{"formula": "SbP21Rh8Se3N7", "sg": "No. 129", "case": "(101) surface plane", "xc": "ML-DFT-r2SCAN", "work function [eV]": 5.1}
{"formula": "MgSc3N4 (magnesium scandium nitride)", "sg": "No. 221", "case": "(110) surface plane", "xc": "ML-DFT (LDA)", "work function [eV]": 4.5}
{"formula": "NiRh4Cu", "sg": "P4/mmm", "case": "(201) surface", "xc": "ML-DFT-r2SCAN", "work function [eV]": 5.0}
{"formula": "Li4Zr3Ti4", "sg": "Immm", "case": "(015) surface", "xc": "ML-DFT-r2SCAN", "work function [eV]": 3.4}
{"formula": "intermetallic Hf2Mg8Zr7Au6", "sg": "No. 189", "case": "(11-21) surface plane", "xc": "ML-DFT-r2SCAN", "work function [eV]": 3.8}
{"formula": "Sc6Ni2CBr6Cl", "sg": "No. 63", "case": "(011) surface plane", "xc": "ML-DFT-r2SCAN", "work function [eV]": 3.9}
{"formula": "intermetallic CaIr3Ga2", "sg": "No. 191", "case": "(11-21) surface plane", "xc": "ML-DFT-r2SCAN", "work function [eV]": 4.5}
{"formula": "intermetallic CaPd2", "sg": "No. 227", "case": "(110) surface plane", "xc": "ML-DFT-r2SCAN", "work function [eV]": 3.7}